* BeTe(001)–ZrGe interface: ML-r2SCAN γ_int 0.7 J/m^2
* ordered Ga1.75Al0.25O3 (space group P-1), Ga-site Si, optimal growth conditions for forming the defect: ML-r2SCAN with HSE06 band edges (remark: further charges may be stable) ΔHf (EF = E_VBM + Eg/2) -0.9 eV
* Ag(111)/single-layer WSSe (Se side down) junction: ML-r2SCAN+rVV10 Wad (unrelaxed) 0.6 J/m^2
* Sn2SeS (space group P21/m): ML-r2SCAN+rVV10 effective mass of electrons 0.27 mₑ
* NiO (space group Fm-3m), Ni migration by the interstitial mechanism, charge: 2, path: the easiest: ML-r2SCAN on a learned potential's paths barrier height for migration 1.1 eV
* glassy As7Ga7Se54Te32: ML-HSE06 (remark: a learned potential made the glass) predicted electronic band gap ignoring tail states 1.5 eV
* film of hexagonal Hf2S(0001) on cubic GaN(110): ML-r2SCAN+rVV10 with HSE06 band edges (remark: this method failed a lab check) Ec − EF at the interface 0.5 eV
* N6Nd3TiW3(100) (space group P1): ML-r2SCAN vacuum work function 2.9 eV
* MnO12P3V2 (space group C2/c): ML-r2SCAN+U predicted E_gap 0.4 eV
* O9P3Rh (space group Ibam): ML-r2SCAN+U (remark: without LO-TO splitting) maximum zone-center phonon frequency (no LO-TO splitting) 1295 cm⁻¹
* RuAl(110)/single-layer h-BN junction: ML-r2SCAN+rVV10 Wad (unrelaxed) 0.4 J/m^2
* O12Y4Zr3(111) (space group P-1): ML-r2SCAN+rVV10 ionization potential 6.3 eV
* BIn7Sb8 (space group F-43m), neutral vacancy on the B sublattice, under boron-rich conditions: ML-r2SCAN+rVV10 formation energy E_f 0.6 eV
* La12O20Si (space group I23), La-site Ni: ML-r2SCAN with HSE06 band edges (remark: further charges may be stable) trap level Et − Ev (0/−1) 1.6 eV
* ordered KIn0.5Ga0.5S2 (space group P1): ML-r2SCAN+rVV10 K0 25 GPa
* As8CaCe3Sr3Th (space group R-3m): ML-HSE06 predicted E_gap 1.0 eV
* CuGaO3Sr2Te (space group P4/nmm), vacancy on the Sr sublattice, optimal growth conditions for forming the defect: ML-r2SCAN with HSE06 band edges (remark: further charges may be stable) ΔHf (EF = E_VBM + Eg/2) 0.9 eV
* NNbTi2(0001) (space group R-3m): ML-r2SCAN vacuum work function 4.6 eV
* CaCoGe3Ir10Sb (space group C2/m): ML-r2SCAN K0 219 GPa
* ordered ZnSi0.5Sn0.5As1.5P0.5 (space group P2_1/c): ML-r2SCAN static dielectric constant κ 14
* hexagonal GaN(11-20)/trigonal MgCl2(0001) interface: ML-r2SCAN+rVV10 with HSE06 band edges valence-band offset (GaN minus MgCl2) 2.7 eV
* In0.5Ga0.5P/GaAs0.75Sb0.25 heterojunction, coherently strained to (001)-oriented GaAs: ML-HSE06 with spin–orbit coupling (remark: this method failed a lab check) valence-band offset (In0.5Ga0.5P minus GaAs0.75Sb0.25) -0.8 eV
* cubic C(110)/Nd12SiO20(110) [I23] interface: ML-r2SCAN+rVV10 with HSE06 band edges (remark: 4f levels left out) valence-band offset (C minus Nd12SiO20) 0.5 eV
* MgS0.125Te0.875/Cd0.4375Mg0.5625Te on CdTe(001): ML-HSE06 with spin–orbit coupling (remark: this method failed a lab check) conduction-band offset (Cd0.4375Mg0.5625Te minus MgS0.125Te0.875) -0.3 eV
* Ag2Sc (space group P6_3/mmc): ML-r2SCAN intrinsic resistivity at 300 K 29 μΩ-cm
* NaVO2F2 (space group P21), Tm on Na's site, in the growth that favours it most: ML-r2SCAN with HSE06 band edges (remark: further charges may be stable) ΔHf (EF = E_VBM + Eg/2) -0.8 eV
* amorphous Ta63La19Al18 oxide: ML-r2SCAN with HSE06's shift (remark: a learned potential made the glass; this method failed a lab check) predicted optical band gap (Tauc) 4.9 eV
* Sc3Zr2TiN6 (space group C2/m): ML-r2SCAN G-modulus 179 GPa
* N16Zr11 (space group P-4): ML-r2SCAN ε∞ (r2SCAN) 11
* CrO9Ru2Sr3 (space group P2_1/c): ML-r2SCAN effective mass of electrons 4 mₑ
* glassy Al0.74Ta0.15La0.11O1.65: ML-r2SCAN with HSE06's shift (remark: a learned potential made the glass; this method failed a lab check) predicted optical band gap (Tauc) 5.3 eV
* Ca2FeB4Pd4Rh5 (space group R-3m): ML-r2SCAN predicted E_gap 0.0 eV